Q: What does ML-r2SCAN+rVV10 give for the (11-20) surface plane of La8Si3As5Se7S (R3m, rhombohedral)?
A: The E_surf is 0.90 J m⁻².